Estimated by a model fitted to DFT

## Sb2S3(101) on top of PdS2(001)
estimated r²SCAN+rVV10 results
work of separation W_sep: 0.3 J m⁻²

## Ir3Ge7(110) on top of Mo(110)
estimated r²SCAN+rVV10 results
work of separation W_sep: 3.9 J m⁻²

## PdHg(111) on top of Mg2SiO4(100)
estimated r²SCAN+rVV10 results
remark: this method failed a lab check: work of separation
work of separation W_sep: 0.9 J m⁻²

## TiGa3(112) on top of Sb2Te3(0001)
estimated r²SCAN+rVV10 results
remark: this method failed a lab check: work of separation
work of separation W_sep: 0.8 J m⁻²